Estimates for ideal, clean interfaces

Compound & Functional & Remark & Result \\
\hline
R-3m Ca2PI(10-14) on Fd-3m ZnRh2O4(100) & ML-estimated r²SCAN+rVV10 & - & work per unit area to separate the interface into two free surfaces 2.23 J/m2 \\
zirconium monosilicide (111) (FeB type) with an osmium(0001) overlayer & ML-estimated r²SCAN+rVV10 & this method has passed no lab check, and failed one on pairs that react & reversible work per unit area to separate the interface into two free surfaces 4.18 J/m2 \\
hafnium oxide (110) (polar orthorhombic hafnia structure) with an yttrium(0001) overlayer & ML-estimated r²SCAN+rVV10 & this method failed a lab check: a work of adhesion's change between two substrates & reversible work per unit area to separate the interface into two free surfaces 2.28 J/m2 \\
cubic lanthanum monoselenide (100)/tetragonal lanthanum copper oxysulfide (102) interface & ML-estimated r²SCAN+rVV10 & this method failed a lab check: work of separation & work per unit area to separate the interface into two free surfaces 0.83 J/m2 \\
SrVO$_{3}$(110) (cubic perovskite type) with a scandium(0001) overlayer & ML-estimated r²SCAN+rVV10 & this method has passed no lab check, and failed one on pairs that react & reversible work per unit area to separate the interface into two free surfaces 3.38 J/m2 \\
P-3m1 SrMg2Bi2(0001) on Fm-3m PbSe(111) & ML-estimated r²SCAN+rVV10 & - & work per unit area to separate the interface into two free surfaces 0.55 J/m2 \\
tungsten monoboride (110) (α-MoB type) with a scandium(0001) overlayer & ML-estimated r²SCAN+rVV10 & this method has passed no lab check, and failed one on pairs that react & reversible work per unit area to separate the interface into two free surfaces 4.16 J/m2 \\
molybdenum disilicide (101) (molybdenum disilicide type) with an osmium(0001) overlayer & ML-estimated r²SCAN+rVV10 & this method has passed no lab check, and failed one on pairs that react & reversible work per unit area to separate the interface into two free surfaces 4.75 J/m2 \\
cubic Hg$_{3}$S$_{2}$Cl$_{2}$(100)/rhombohedral RbPrSe$_{2}$(10$\bar{1}$4) interface & ML-estimated r²SCAN+rVV10 & - & work per unit area to separate the interface into two free surfaces 0.77 J/m2 \\
cubic Li$_{2}$AgSb(100)/cubic SiC$_{2}$N$_{4}$(100) interface & ML-estimated r²SCAN+rVV10 & - & work per unit area to separate the interface into two free surfaces 1.61 J/m2 \\
tetragonal praseodymium oxytelluride (103)/orthorhombic barium zinc oxysulfide (010) interface & ML-estimated r²SCAN+rVV10 & - & work per unit area to separate the interface into two free surfaces 0.69 J/m2 \\
monoclinic tantalum diantimonide (001)/orthorhombic Sr$_{2}$SnS$_{4}$(010) interface & ML-estimated r²SCAN+rVV10 & this method failed a lab check: work of separation & work per unit area to separate the interface into two free surfaces 1.54 J/m2 \\